hexagonal Ti2RhMn6 in P-62m by ML-r²SCAN -> B_0 96 GPa
monoclinic MoSbOF9 in P21/c by ML-r2SCAN and r2SCAN+rVV10 -> static k value 4.6
orthorhombic TaLiCaS4 in Cmcm by ML-r2SCAN+rVV10 -> effective mass (holes) 1.2 m_0
Na on GaN(10-10) by ML-r2SCAN with HSE06 band edges (remark: this method failed a lab check) -> n-SBH 1.0 eV
triclinic Mn2Y7GdO14 in P-1 by ML-r²SCAN -> estimated bandgap 2.3 eV
amorphous Hf–Ti–Al–O (15.3 at.% Hf, 11.4 at.% Ti, 8 at.% Al and 65.3 at.% O) by ML-r2SCAN+rVV10 (remark: a learned potential made the glass) -> formation energy E_f -3.5 eV per atom
amorphous B73Al20P5Ge2 oxide by ML-r2SCAN+rVV10 (remark: a learned potential made the glass) -> Young's modulus E 40 GPa
monoclinic Ag3Rb2Te2AsP6 in C2/m, O on the As site by ML-r2SCAN with HSE06 band edges (remark: further charges may be stable) -> (+1/0) charge transition level above the VBM 0.5 eV
hexagonal GaS(0001) deposited on tetragonal CdSnAs2(110) by ML-r2SCAN+rVV10 with HSE06 band edges -> E_v(GaS) - E_v(CdSnAs2) -1.0 eV
amorphous Si–Ga–Ge–Mg–O (14 at.% Si, 11.8 at.% Ga, 6.6 at.% Ge, 4.4 at.% Mg and 63.2 at.% O) by ML-r²SCAN (remark: a learned potential made the glass) -> ε(0) 7.0
monoclinic SnCdAg2TeSe3 in Cm, neutral Te-site vacancy, Te-rich by ML-r2SCAN+rVV10 -> E_f 1.5 eV
Zn2Sn3O8 in P4332, (110) surface by ML-r²SCAN -> surface energy per unit area 1.2 J/m^2